Surrogate-model predictions (not simulated directly):

Q: What does ML-r²SCAN give for Ba8LaGa27Ir6Pt4 in P6/mmm?
A: The v_F,rms is 3.50 ×10⁵ m/s.

Q: What does ML-r2SCAN+U give for Ba4La4TiNi8Se4O32 in P-1?
A: The vib. free energy (100 K) is 60.8 meV per atom.